Approximate values: calculated results with some random noise added.

[approximate r2SCAN+rVV10] The rigid work of separation for ML arsenene/Sb(011̄2) is about 0.5 J/m^2.
In the case of a Hf₃Pd/amorphous SiO₂ gate stack (remark: a learned potential made the glass), the unrelaxed work of adhesion from approximate r2SCAN meta-GGA is about 2.76 J/m^2.
Within approximate r2SCAN meta-GGA, the unrelaxed work of adhesion for a largely disordered La₃Ru/amorphous HfSiO₄ gate stack, with 7 O/nm² at the interface (remark: a learned potential made the glass) comes to 2.5 J/m^2.
For a crystalline CdW/amorphous Al₂O₃ gate stack, with 7 O/nm² at the interface (remark: a learned potential made the glass), the unrelaxed work of adhesion at the approximate r2SCAN meta-GGA level of theory is about 1.84 J/m^2.
Applied to ML BiOBr/Nb(110), approximate r2SCAN+rVV10 gives the rigid work of separation as 0.77 J/m^2.
The approximate r2SCAN+rVV10 number for the rigid work of separation of ML SnS/Bi(011̄2) is 0.71 J/m^2.
Within the approximate r2SCAN+rVV10 approximation, the rigid work of separation for ML GaS/Sn(100) takes the value about 0.04 J/m^2.
For ML MoSi₂N₄/Ir(100), the approximate r2SCAN+rVV10 rigid work of separation is 0.95 J/m^2.
The approximate r2SCAN+rVV10 rigid work of separation for monolayer α-In2Se3 (octahedral In down) on Sb(01-12) is about 0.40 J/m^2.
If approximate r2SCAN+rVV10 is used for ML ZrSe₂/Zn(101̄0), the resulting rigid work of separation is about 0.7 J/m^2.
System: a largely disordered Ca₃Ir/amorphous ZrO₂ gate stack, with 7 O/nm² at the interface (remark: a learned potential made the glass); functional: approximate r2SCAN meta-GGA; unrelaxed work of adhesion: 3.51 J/m^2.
The unrelaxed work of adhesion obtained with approximate r2SCAN meta-GGA for a largely disordered PdTi/amorphous ZrO₂ gate stack, with 7 O/nm² at the interface (remark: a learned potential made the glass) is about 4.99 J/m^2.
Estimated unrelaxed work of adhesion for a crystalline IrMo/amorphous ZrO₂ gate stack, with 4.5 O/nm² at the interface (remark: a learned potential made the glass) (approximate r2SCAN meta-GGA): 2.98 J/m^2.
Our approximate r2SCAN meta-GGA estimate of the unrelaxed work of adhesion for a largely disordered Sr/amorphous HfO₂ gate stack, with 7 O/nm² at the interface (remark: a learned potential made the glass) is 2.93 J/m^2.
